Estimated by a model fitted to DFT

Crystal & Space group & Case & Method & Remark & Transition level above valence band (0/-1) [eV] \\
\hline
3C-SiC & F-43m & Al on Si's site next to interstitial N & ML-DFT-HSE06 & shallow levels aren't counted & 1.77 \\